At the ML-r2SCAN on a learned potential's paths level, magnesium vacancy migration in MgTeC2 (space group I-42d, #122) (ion charge: 2, path: the easiest) shows a migration barrier of 0.83 eV.
According to ML-HSE06 on a learned potential's paths, migration of the zinc interstitial in Zn6PdO8 (space group Fm-3m, #225) (ion charge: 2, path: the easiest) has a migration barrier of 1.02 eV.
At the ML-r2SCAN on a learned potential's paths level, barium vacancy migration in Ba3P6O6N8 (space group Pm, #6) (ion charge: 2, path: the easiest) shows a migration barrier of 1.78 eV.
At the ML-r2SCAN on a learned potential's paths level, barium vacancy migration in Ba2Mn2OS2F2 (space group I4/mmm, #139) (ion charge: 2, path: the easiest) shows a migration barrier of 1.73 eV.
According to ML-r2SCAN on a learned potential's paths, migration of the boron interstitial in Y5Tl2B8 (space group R-3m, #166) (path: the easiest) has a migration barrier of 0.98 eV.
According to ML-r2SCAN on a learned potential's paths, Sn migration by the interstitial mechanism in Ba3CuSn3 (space group C2/m) (path: the easiest) has a migration barrier of 0.48 eV.
At the ML-r2SCAN+rVV10 on a learned potential's paths level, magnesium vacancy migration in Hg2MgS3 (space group Cc, #9) (ion charge: 2, path: the easiest) shows a migration barrier of 0.91 eV.
According to ML-HSE06 on a learned potential's paths, copper vacancy migration in copper(II) hexafluoroantimonate (space group P-1, #2) (ion charge: 2, path: the easiest) has a migration barrier of 1.49 eV.
At the ML-HSE06 on a learned potential's paths level, Ag migration by the vacancy mechanism in AgAlSe2 (space group I-42d) (charge: 1, path: the easiest) shows a migration barrier of 0.42 eV.
According to ML-HSE06 on a learned potential's paths, nitrogen vacancy migration in C5H13KN2O9P2 (space group P-1, #2) (ion charge: 3, path: the easiest) has a migration barrier of 1.34 eV.
According to ML-r2SCAN on a learned potential's paths, palladium vacancy migration in ordered Pd2Sn0.5Si0.5 (space group Pmc21, #26) (path: the easiest) has a migration barrier of 0.92 eV.
At the ML-HSE06 on a learned potential's paths level, F migration by the vacancy mechanism in Sr5(SbO4)3F (space group P63/m) (charge: -1, path: the easiest) shows a migration barrier of 0.80 eV.
At the ML-r2SCAN on a learned potential's paths level, migration of the rhodium interstitial in FeRh3 (space group Pm-3m, #221) (path: the easiest) shows a migration barrier of 0.49 eV.
According to ML-r2SCAN on a learned potential's paths, barium vacancy migration in BaCu2O3 (space group Cmmm, #65) (ion charge: 2, path: the easiest) has a migration barrier of 2.32 eV.
According to ML-HSE06 on a learned potential's paths, migration of the aluminum interstitial in ordered Ga0.5Al0.5Sb (space group P-4m2, #115) (ion charge: 3, path: the easiest) has a migration barrier of 0.70 eV.
At the ML-r2SCAN+rVV10 on a learned potential's paths level, Ca migration by the interstitial mechanism in Ca2CdGeS4 (space group I-42m) (charge: 1, path: the easiest) shows a migration barrier of 0.62 eV.